Estimates for ideal, clean interfaces

ML-estimated r²SCAN+rVV10 run on AlB2-type YSi₂(101̄1) on monoclinic Gd₃BiO₃(201̄) (remark: this method failed a lab check: work of separation) finished: work of separation W_sep = 1.46 J/m2
ML-estimated r²SCAN+rVV10 run on Tl(0001)/ZrO₂(101) (tetragonal zirconia structure) interface (remark: this method failed a lab check: a work of adhesion's change between two substrates) finished: work of separation W_sep = 0.49 J/m2
ML-estimated r²SCAN+rVV10 run on P-3m1 SnS2(0001) on I-42d AgGaS2(110) finished: work of separation W_sep = 0.2 J/m2
ML-estimated r²SCAN+rVV10 run on cubic Mo₃Ge(110) on tetragonal InGaAs₂(100) [zincblende (110)] (remark: this method failed a lab check: work of separation) finished: work of separation W_sep = 2.96 J/m2
ML-estimated r²SCAN+rVV10 run on CsCl-type YbIn(100) on PbFCl-type LaSF(001) (remark: this method failed a lab check: work of separation) finished: work of separation W_sep = 1.17 J/m2
ML-estimated r²SCAN+rVV10 run on rhombohedral As(0001) on rock-salt LiF(100) (remark: this method failed a lab check: work of separation) finished: work of separation W_sep = 0.2 J/m2
ML-estimated r²SCAN+rVV10 run on Pm-3m SrMg(100) on P-4m2 AlInP2(001) [zincblende (100)] (remark: this method failed a lab check: work of separation) finished: work of separation W_sep = 1.82 J/m2
ML-estimated r²SCAN+rVV10 run on tetragonal Nb₃B₂(111) on trirutile MgSb₂O₆(101) (remark: this method failed a lab check: work of separation) finished: work of separation W_sep = 3.46 J/m2
ML-estimated r²SCAN+rVV10 run on 1T-PdTe₂(0001) on orthorhombic MoO₃(100) (remark: this method failed a lab check: work of separation) finished: work of separation W_sep = 0.33 J/m2
ML-estimated r²SCAN+rVV10 run on Pm-3m YbIn(100) on Pm-3m PdCu3(110) finished: work of separation W_sep = 3.16 J/m2
ML-estimated r²SCAN+rVV10 run on tetragonal FeNi(101) on PuBr3-type DyCl₃(010) (remark: this method failed a lab check: work of separation) finished: work of separation W_sep = 0.88 J/m2
ML-estimated r²SCAN+rVV10 run on cubic ThN(111) on TiO₂(101) (I4₁/amd) (remark: this method failed a lab check: work of separation) finished: work of separation W_sep = 2.9 J/m2
ML-estimated r²SCAN+rVV10 run on hexagonal Sr(101̄0) on cubic SrCl₂(111) (remark: this method failed a lab check: work of separation) finished: work of separation W_sep = 0.25 J/m2
ML-estimated r²SCAN+rVV10 run on Rh(001)/Ti-terminated Ti₅Si₃(101̄1) (Mn5Si3 type) interface (remark: this method has passed no lab check, and failed one on pairs that react) finished: work of separation W_sep = 5.87 J/m2
ML-estimated r²SCAN+rVV10 run on cubic CoSi₂(111) on cubic AlP(111)B (remark: this method failed a lab check: work of separation) finished: work of separation W_sep = 1.75 J/m2
ML-estimated r²SCAN+rVV10 run on Fm-3m LaS(100) on P21/m HfSe3(10-1) (remark: this method failed a lab check: work of separation) finished: work of separation W_sep = 1.78 J/m2
ML-estimated r²SCAN+rVV10 run on L12 VIr₃(111) on tetragonal W₅Si₃(101) finished: work of separation W_sep = 5.07 J/m2
ML-estimated r²SCAN+rVV10 run on tetragonal V₈N(100) on tetragonal PbClF(001) (remark: this method failed a lab check: work of separation) finished: work of separation W_sep = 1.62 J/m2
ML-estimated r²SCAN+rVV10 run on cubic HfO₂(111) on hexagonal InN(0001)A finished: work of separation W_sep = 1.7 J/m2
ML-estimated r²SCAN+rVV10 run on TaN(101̄1) (P6̄2m) on cubic ZrO₂(110) (remark: this method failed a lab check: work of separation) finished: work of separation W_sep = 2.15 J/m2
ML-estimated r²SCAN+rVV10 run on cubic CsBr(110) on orthorhombic Ca₂SnO₄(010) finished: work of separation W_sep = 0.88 J/m2
ML-estimated r²SCAN+rVV10 run on orthorhombic Cu₃Ge(001) on trigonal Ni₂In₃(101̄0) finished: work of separation W_sep = 2.28 J/m2
ML-estimated r²SCAN+rVV10 run on cubic ThN(100) on cubic Ir(100) finished: work of separation W_sep = 3.95 J/m2
ML-estimated r²SCAN+rVV10 run on hexagonal Ti(101̄1) on cubic TaIr₃(110) finished: work of separation W_sep = 6.28 J/m2
ML-estimated r²SCAN+rVV10 run on sulvanite-type Cu₃VSe₄(110) on orthorhombic Bi₂TeO₅(100) finished: work of separation W_sep = 0.51 J/m2
ML-estimated r²SCAN+rVV10 run on cubic SnF₃(110) on cubic CdS(110) finished: work of separation W_sep = 0.34 J/m2
ML-estimated r²SCAN+rVV10 run on Bi(0001) on Ti-ended Ti5Si3(0001) (Mn5Si3 structure) (remark: this method has passed no lab check, and failed one on pairs that react) finished: work of separation W_sep = 2 J/m2
ML-estimated r²SCAN+rVV10 run on cubic Co₂MnGa(110) on orthorhombic SiS₂(110) (remark: this method failed a lab check: work of separation) finished: work of separation W_sep = 0.56 J/m2
ML-estimated r²SCAN+rVV10 run on P4/mmm CoPt(001) on Pm-3m Ni3Si(110) finished: work of separation W_sep = 4.34 J/m2
ML-estimated r²SCAN+rVV10 run on orthorhombic GdAlO₃(100) on columbite CaNb₂O₆(010) finished: work of separation W_sep = 1.81 J/m2
ML-estimated r²SCAN+rVV10 run on tetragonal FePt(100) on trigonal GeO₂(101̄0) (remark: this method failed a lab check: work of separation) finished: work of separation W_sep = 2.41 J/m2
ML-estimated r²SCAN+rVV10 run on monoclinic Sc₂Si₂O₇(010) on trigonal HfS₂(0001) finished: work of separation W_sep = 0.39 J/m2